Estimated by a model fitted to DFT

When Vac_Hf-mediated Fe_Hf diffusion in hafnium dioxide [Pca2_1] (polar orthorhombic, q = 0) is calculated with ML-r2SCAN, the migration barrier is 2.66 eV.
When Co interstitial migration in cadmium(II) telluride [F-43m] (zinc-blende, q = -1) is calculated with ML-predicted r2SCAN, the migration barrier is 0.61 eV.
We ran estimated HSE06 on C migration by the interstitial mechanism in MgO [Fm-3m] (rock-salt, charge -2) and found that its migration barrier is 2.28 eV.
When W interstitial migration in gallium(III) phosphide [F-43m] (zinc-blende, q = +3) is calculated with surrogate HSE06, the migration barrier is 1.77 eV.
When Al on Mo's site next to interstitial Li in 2H-MoS2 [P63/mmc] is calculated with ML-predicted HSE06 (remark: shallow levels aren't counted), the (−/2−) double acceptor level above the valence band is 0.54 eV.
We ran ML-predicted HSE06 on a pair made of a vacant Ga site and Zn-site Ti in indium gallium zinc oxide [P2/m] (ordered alloy) (remark: shallow levels aren't counted) and found that its (2+/0) transition level above the valence band is 0.91 eV.
When Sn on Zn's site next to interstitial vanadium (V, which isn't a vacancy) in wurtzite ZnO [P63mc] is calculated with ML-predicted HSE06 (remark: shallow levels aren't counted), the (5+/4+) transition level above the valence band is 0.56 eV.
When a pair made of a vanadium interstitial defect and Y-site Lu in cubic yttrium(III) oxide is calculated with estimated HSE06, the E_bind (Lu_Y^{×} + vanadium_i^{••} -> (Lu_Y-vanadium_i)^{••}, energy cost of separating the pair) is 0.13 eV.
We ran surrogate HSE06 on a pair made of C-site S and C-site F in 4H-carborundum [P6_3mc] (remark: shallow levels aren't counted) and found that its (+/0) donor level above the valence band is 2.76 eV.
We ran surrogate HSE06 on Ru interstitial migration in disilicon dinitride oxide [Cmc2_1] (orthorhombic, q = +2) and found that its migration barrier is 0.98 eV.
We ran ML-estimated HSE06 on a pair made of Ca-site Si and Ca-site Mn in fluorite calcium difluoride and found that its E_bind (Mn_Ca′ + Si_Ca′′ -> (Mn_Ca-Si_Ca)′′′, energy cost of separating the pair) is 0.79 eV.
When Cr interstitial migration in stannous oxide [P4/nmm] (tetragonal, q = +1) is calculated with surrogate r2SCAN, the migration barrier is 0.74 eV.
When P on O's site next to Ta on Hf's site in HfZrO4 [Pc] (an ordered alloy) is calculated with estimated HSE06 (remark: shallow levels aren't counted), the (2+/0) transition level above the valence band is 2.4 eV.
We ran estimated HSE06 on a pair made of interstitial Si and Si-site Ta in beta-trisilicon tetranitride (remark: shallow levels aren't counted) and found that its (+/0) donor level above the valence band is 3.33 eV.
We ran surrogate HSE06 on a pair made of a H interstitial defect and O-site Se in anatase titania [I4_1/amd] and found that its E_bind (Se_O^{••••••} + H_i^{•} -> (Se_O-H_i)^{•••••••}, energy cost of separating the pair) is -0.3 eV.
When a pair made of a vacant O site and Ge-site Mn in alpha-quartz germanium oxide [P3_121] is calculated with estimated HSE06 (remark: shallow levels aren't counted), the (3+/2+) triple donor level above the valence band is 0.64 eV.
We ran estimated HSE06 on Be on Ga's site next to interstitial H in zinc-blende GaAs [F-43m] (remark: shallow levels aren't counted) and found that its (0/2−) transition level above the valence band is 1.34 eV.
We ran estimated r2SCAN on Be interstitial migration in tungsten(IV) selenide [P6_3/mmc] (bulk 2H, q = +2) and found that its migration barrier is 0.84 eV.
When a pair made of substitutional Pd and substitutional F in carbon [Fd-3m] is calculated with ML-estimated HSE06, the E_bind (F_C′ + Pd_C′ -> (F_C-Pd_C)′′, energy cost of separating the pair) is 4.99 eV.
When a pair made of a F interstitial defect and Zn-site Li in zinc-blende ZnSe [F-43m] is calculated with ML-estimated HSE06 (remark: shallow levels aren't counted), the (−/2−) double acceptor level above the valence band is 0.88 eV.
When a pair made of Sc-site Y and Sc-site Si in bixbyite scandium(III) oxide is calculated with estimated HSE06, the E_bind (neutral pair from neutral constituents, energy cost of separating the pair) is 0.21 eV.
We ran ML-estimated HSE06 on a pair made of a Na interstitial defect and Ga-site Sn in wurtzite gallium(III) nitride (remark: shallow levels aren't counted) and found that its (2+/0) transition level above the valence band is 3.08 eV.
When a pair made of interstitial O and O-site P in alpha-aluminium oxide [R-3c] is calculated with surrogate HSE06, the E_bind (P_O′ + O_i^{×} -> (P_O-O_i)′, energy cost of separating the pair) is 1.81 eV.
When F interstitial migration in tantalum metal [Im-3m] (bcc) is calculated with estimated r2SCAN, the migration barrier is 0.79 eV.
We ran surrogate HSE06 on a pair made of substitutional La and substitutional Ag in diamond cubic elemental silicon and found that its E_bind (neutral pair from neutral constituents, energy cost of separating the pair) is 2.02 eV.
We ran estimated r2SCAN on Vac_Si-mediated Be_Si diffusion in titanium disilicide [Fddd] (C54) and found that its migration barrier is 1.01 eV.
When Mn interstitial migration in indium sesquioxide [Ia-3] (bixbyite, q = +1) is calculated with ML-r2SCAN, the migration barrier is 0.92 eV.
We ran ML-HSE06 on a pair made of Sr-site La and Ti-site Cd in tetragonal strontium titanium oxide [I4/mcm] and found that its E_bind (n-type limit, E_F = E_c, energy cost of separating the pair) is -0.01 eV.
We ran estimated HSE06 on a pair made of La-site Na and Al-site Na in rhombohedral perovskite lanthanum aluminum oxide and found that its E_bind (Na_Al^{×} + Na_La′ -> (Na_Al-Na_La)′, energy cost of separating the pair) is 1.14 eV.
When Re interstitial migration in yttrium trifluoride [Pnma] (orthorhombic, q = +3) is calculated with ML-r2SCAN, the migration barrier is 2.16 eV.
When a pair made of Si-site Sb and Si-site Ni in zinc-blende SiGe (ordered alloy) is calculated with ML-HSE06 (remark: shallow levels aren't counted), the (+/0) donor level above the valence band is 0.23 eV.
We ran estimated HSE06 on a pair made of a Fe interstitial defect and Al-site Cd in cubic aluminium arsenide (remark: shallow levels aren't counted) and found that its (0/−) acceptor level below the conduction band is 0.63 eV.